Estimates, from a fitted model

For each compound: ML-estimated E_g [electron volts]; ML-estimated formation energy [eV/atom]; ML-estimated bulk modulus K [gigapascals]
LiLa$_{2}$Sb$_{0.8}$Ta$_{0.2}$O$_{6}$ [P2$_{1}$/c]: 4.18 -3.0 107
Li$_{2}$ZnGeTe$_{4}$: 1.00 -0.59 29.2
Rb$_{2}$Zr$_{0.93}$Hf$_{0.07}$Cl$_{4}$Br$_{2}$ [Fm$\bar{3}$m]: 3.78 -2.1 13.9
P$_{0.94}$Si$_{0.06}$: 1.44 -0.06 28.1
K$_{0.22}$Na$_{0.78}$SnP: 1.02 -0.40 34.3
Sn$_{0.7}$Co$_{0.3}$O$_{2}$: 2.03 -1.7 189
In$_{0.85}$Bi$_{0.15}$HO$_{2}$: 3.41 -1.5 104
CsIn$_{5}$S$_{6}$: 2.27 -0.8 28.5
Y₀.₉₇La₀.₀₃SeBO₂: 3.40 -2.7 49.8
Lu$_{2}$Ti$_{2}$S$_{2}$O$_{5}$: 1.82 -3.1 130
ClI3O4Y4: 4.78 -3.1 37.9
Pb0.95Sr0.05S: 0.56 -0.58 53
CsCa$_{0.99}$Tm$_{0.01}$Br$_{3}$ [Pm$\bar{3}$m]: 6.74 -2.3 19.0
TiSeO$_{0.7}$S$_{0.3}$ [P$\bar{3}$m1]: 0.40 -1.9 48.7
Mg$_{3}$(B$_{25}$N$_{4}$)$_{2}$: 2.76 -0.42 204
AsLiS₃Sr [P2₁/c]: 2.56 -1.3 35.4